README: all listed values are machine-learned estimates of what the stated method would give and should not be cited as calculations or measurements. Some random noise has been added.

The short answer is that the ML-predicted r2SCAN interfacial work of separation for ReB2(11-20) (rhenium diboride structure) covered first with 5.3 atoms/nm² of O and then with Ag(111) (remark: not checked against measurements) is about 1.0 J/m2.
Question: For a film of W(110) on Hf-ended SrHfO3(101) (orthorhombic perovskite structure) with 6.0e14 Cl atoms per square centimetre at the interface (remark: this method failed a lab check: a work of adhesion's change between two substrates), what is the relaxed adhesion energy (work per area to split the interface, minimized over which surface keeps the impurity) in ML-predicted r2SCAN+rVV10? Answer: about 0.5 J/m².
System: Li(110) on Si3N4(0001) (α-silicon nitride structure) with 3.9 atoms/nm² of H between them (remark: not checked against measurements); functional: ML-predicted r2SCAN; relaxed separation work (lower of the values for leaving the impurity on the film or on the substrate): about 1.6 J/m².
ML-predicted r2SCAN predicts the film-substrate work of separation (including relaxation, with the impurity remaining on the surface where it is more stable) for an interface holding an amount of O equivalent to 0.29 ML between Ru(0001) and Pd-ended delafossite-type PdCoO2(0001) (remark: not checked against measurements) to be about 3.2 J/m2.
If ML-predicted r2SCAN+rVV10 is used for the Cd(0001)/B-ended aluminium diboride-type HfB2(0001) boundary decorated with H at 0.31 monolayer coverage (remark: this method has passed no lab check, and failed one on pairs that react), the resulting relaxed interfacial work of separation is 1.4 J/m2.
Note on the Rh(111)/orthorhombic perovskite-type SrHfO3(001) boundary decorated with Mn at 2/3 monolayer coverage (remark: this method failed a lab check: a work of adhesion's change between two substrates): work of separation with ML-predicted r2SCAN+rVV10 is about 2.5 J/m².
Using ML-predicted r2SCAN, we find that the separation energy per unit area (after relaxation, impurity kept on the side that minimizes the energy) for an interface holding S impurities at 1.2e15 cm⁻² between Ir(111) and HfO2(110) (polar orthorhombic hafnia structure) (remark: not checked against measurements) is 0.39 J/m².
Property: relaxed separation work; system: Pt3Sn(111) on PbO(001) (litharge structure) with Cl at 7.6 atoms per nm² where the two meet (remark: this method failed a lab check: a work of adhesion's change between two substrates); ML-predicted r2SCAN+rVV10 value: 0.6 J/m².
Checked the ML-predicted r2SCAN+rVV10 relaxed separation work (lower of the values for leaving the impurity on the film or on the substrate) for the In(101)/Al-ended Ta2AlC(0001) (211 MAX structure) stack with 12.3 atoms/nm² of B between the layers (remark: this method has passed no lab check, and failed one on pairs that react) and got 1.17 J/m².
Entry for TiAl(101) bonded to rock salt-type CaO(001) with H at 10.2 atoms per nm² in between (remark: this method failed a lab check: a work of adhesion's change between two substrates): ML-predicted r2SCAN+rVV10 relaxed interfacial work of separation = 0.8 J/m2.
The relaxed separation energy per unit area that ML-predicted r2SCAN+rVV10 assigns to In(101) bonded to Ti5Si3(10-10) (Mn5Si3 structure) with 2.6e14 atoms/cm² of Mn in between (remark: this method has passed no lab check, and failed one on pairs that react) is 2.00 J/m2.
Method: ML-predicted r2SCAN+rVV10; property: impurity-modified work of separation; structure: the Cu(001)/W5Si3-type W5Si3(101) interface with P at a coverage of 0.62 ML (remark: this method has passed no lab check, and failed one on pairs that react); value: about 2.0 J/m².
For reference, the ML-predicted r2SCAN+rVV10 relaxed work of separation (cost per unit area of detaching the film, with the impurity on the more favourable face) for Cr(110) bonded to NiGe(011) (MnP structure) with F at an areal density of 12.6 nm^-2 in between (remark: this method has passed no lab check, and failed one on pairs that react) is about 0.7 J/m2.
Going by ML-predicted r2SCAN, the relaxed work of adhesion for NaF(110) (rock salt structure) covered first with 5.6e14 O atoms per square centimetre and then with Al(001) (remark: not checked against measurements) should be 1.1 J/m2.
As for the In(101)/La-ended La2SiO5(010) (X1 oxyorthosilicate structure) interface after the addition of 1/4 ML of Si (remark: this method failed a lab check: a work of adhesion's change between two substrates), the relaxed work of separation (cost per unit area of detaching the film, with the impurity on the more favourable face) with ML-predicted r2SCAN+rVV10 comes out at about 0.8 J/m².
The value we adopt for the ML-predicted r2SCAN relaxed work of separation of the Ga(010)/Al2O3(01-12) (corundum structure) interface with Ti at an areal density of 6.2 nm^-2 (remark: not checked against measurements) is 1.34 J/m².
